To the reader: each result here is what a machine-learned model estimates the named functional would give, not a calculation or measurement. Some random noise has been added.

The value we adopt for the surrogate r²SCAN dopant segregation energy (positive if the dopant prefers the semiconductor interior to every interface site) of an extra Nb atom between lattice sites at the plane of contact between ZrNi₂Ga (relaxed from COD 1522464) and SiGe(001) (remark: an idealized interface) is -2.80 eV.
System: a missing Ce atom next to a substitutional P impurity at the Ce site in ceria (CeO2); functional: surrogate HSE; pairing energy (positive means attraction) for neutral defects: 2.9 eV.
Our surrogate r²SCAN estimate of the relaxed work of separation for the Ag(001)/Ta-terminated Ta₂B(001) interface with an amount of Cr equivalent to 1 ML (remark: not checked against measurements) is 2.9 J/m2.
Estimated interface segregation energy for the Mg/Si(001) interface with interstitial Li (remark: an idealized interface) (surrogate r²SCAN): -0.6 eV.
The relaxed work of separation obtained with surrogate r²SCAN for Pd(111)/MoB(112) with Mg at a dose of 7.8e14 cm^-2 between film and substrate (remark: not checked against measurements) is 2.0 J/m2.
